# Learned estimates of DFT results for materials that may not exist (not calculations)

[ML-r2SCAN+rVV10] titanium aluminide (101)/ruthenium diboride (110): spacing = 1.74 Å
[ML-r2SCAN+rVV10] CuAu(101) on TiAl-ended Ti3AlN(001) (antiperovskite structure): spacing = 2.12 Å
[ML-r2SCAN+rVV10] chromium(110)/PdCoO2(01−12): spacing = 1.47 Å
[ML-r2SCAN+rVV10] bismuth(0001)/ruthenium monosilicide (110): spacing = 2.61 Å
[ML-r2SCAN+rVV10] Hf(0001) on MoSi2(101) (molybdenum disilicide structure): spacing = 1.92 Å
[ML-r2SCAN+rVV10] NiAl(110) on Li3PO4(010) (lithiophosphate structure): spacing = 2.40 Å
[ML-r2SCAN+rVV10] bismuth(0001)/Al-ended lithium aluminate (101): spacing = 1.95 Å
[ML-r2SCAN+rVV10] titanium aluminide (101)/yttrium phosphate (100): spacing = 1.91 Å